These calculated values have been blurred a little, so none is exact

Within approximate HSE06, the first-neighbour pair formed by the Si-on-Hf substitution and a vacancy left by a missing O atom in hafnon, HfSiO4 is found to have a binding energy (positive if they attract) (Si_Hf(0) + v_O(+2) → Si_Hf–v_O(+2)) of 1.68 eV. The Ca_Y-V_Y pair in bixbyite Y2O3 was studied in approximate HSE06 (remark: Ca_Y–v_Y(-4) may not be converged), where its binding energy when E_F lies at mid-gap equals -0.71 eV. A single C atom replacing O directly beside one Ca atom in place of a host Ga atom in β-Ga2O3 was studied in approximate HSE06 (remark: the host may rearrange around C_O–Ca_Ga(+3); C_O–Ca_Ga(+3) may not be converged; C_O(+5) may not be converged), where its binding energy (Fermi level at the host's own trapped hole's level) equals 0.46 eV. C at a site normally held by N with an empty N lattice site as its nearest neighbour in orthorhombic Si2N2O was studied in approximate HSE06 (remark: C_N–v_N(0) can rearrange into a lower defect; C_N–v_N can rearrange into a lower defect; v_N can rearrange into a lower defect), where its stabilization energy of the pair in C_N(-1) + v_N(+1) → C_N–v_N(0) equals 1.66 eV. Within approximate HSE06, Li substituting for Zn paired with W substituting for In at nearest-neighbour distance in crystalline InGaZnO4, with Ga and Zn ordered in rows is found to have a binding energy of the complex formed via Li_Zn(-1) + W_In(+2) → Li_Zn–W_In(+1) of 0.6 eV. A nearest-neighbor pair of a nickel interstitial and substitutional bismuth on the silicon sublattice in silicon was studied in approximate HSE06, where its pair binding energy at total charge +1 equals -0.25 eV. Within approximate HSE06, a single Ga atom replacing Si with Ga at a site normally held by Si as its nearest neighbour in quartz (SiO2) in P3221 is found to have a complex binding energy with E_F at the conduction band's bottom of -1.38 eV. The Si monovacancy as a nearest neighbour of C at a site normally held by Si in beta-SiC was studied in approximate HSE06 (remark: C_Si–v_Si(+1) can rearrange into a lower defect; C_Si–v_Si can rearrange into a lower defect; v_Si(+1) can rearrange into a lower defect; v_Si can rearrange into a lower defect), where its binding energy (positive if they attract) (Fermi level at the valence band's top) equals 0.84 eV. Within approximate HSE06, Nb occupying one Hf site with a single F interstitial as its nearest neighbour in monoclinic HfO2 in P21/c (remark: Nb_Hf–F_i can rearrange into a lower defect; the host may rearrange around F_i(0); F_i can rearrange into a lower defect) is found to have a binding energy for Nb_Hf(+1) + F_i(0) → Nb_Hf–F_i(+1) of -0.24 eV. Al on Zr's site next to Ca on Zr's site in monoclinic ZrO2 was studied in approximate HSE06, where its binding energy (Fermi level at mid-gap) equals -0.17 eV. Within approximate HSE06, a complex of Y on the Al sublattice and one H atom in an interstitial position at nearest-neighbour separation in α-Al2O3 is found to have a binding energy, neutral complex from neutral partners of -0.22 eV. Within approximate HSE06, Sn on Ge's site next to interstitial O in germanium is found to have a pair binding energy at total charge 0 of -0.35 eV.